Estimated by a model fitted to DFT

{"compound": "α-Al2O3", "system": "vacancy of O next to interstitial C", "method": "ML-HSE06", "remark": "shallow levels aren't counted", "+4/+3 ionization level above the VBM [eV]": 1.92}